Estimates, from a fitted model

For each compound: ML-estimated band gap [eV]; ML-estimated compression modulus [GPa]; ML-estimated rigidity modulus [GPa]; ML-estimated dielectric constant
CeTl2Cl2S7: 1.84 24 11 12
Sr4TeP2: 1.65 41 26 19
Cs3In3AgBS8: 2.59 23 10 9
Na0.9Rb0.1NbO3: 3.47 130 52 56
Mn2.81Ni0.19O4: 1.98 160 54 13
Na2AsI3O11: 3.77 34 17 10
TlCuGa2S4: 2.17 61 27 13
Cs2ZnS2: 4.03 21 10 8
Cs2Rb0.03K0.97EuCl6: 3.11 18 8 6.5
GeTl2Se4Pb: 1.25 25 11 41
SnMg2O3F2: 5.05 120 63 9
Na2Te4SnHg: 0.91 21 8 20
Cs19Si0.24Hg7H19C3.76Se19N4: 2.10 15 7.0 9
Pr3Tm3Sb4Se15: 0.79 55 25 34
Hg7.5As4Cl5.9Br0.1: 1.80 30 12 19
K9La3MnSi3S16: 2.89 32 16 10
BaNd2MnSe5: 1.54 52 28 21
Cu2GeSe0.82S2.18: 1.49 75 29 13
Al4GeC4: 2.25 170 110 14
Cd4Ge4Rb10S17: 3.05 23 10 7.8
Sb2W2Se7: 0.84 41 20 29
Ba9.9Ca1.1Ti10O31: 3.31 120 72 240
NaAlSi2.85Sn0.15O8: 7.05 65 38 6.3
Zn2TeCO7: 4.23 90 37 10
NaCd2AlTe4: 1.93 31 11 11
LiHg1.7Zn0.3IO2: 2.53 43 14 9
Rb2V3.84In0.16O9: 0.95 53 27 10
DyBa3S4Cl: 3.37 45 25 14
SrSiSb2: 0.75 41 18 18
Ti0.01Zr0.99Br4: 3.32 10 6.1 6.1
HoIn2Ge4Ir4: 0.31 160 67 28
CdSe0.77S0.23: 1.84 55 16 9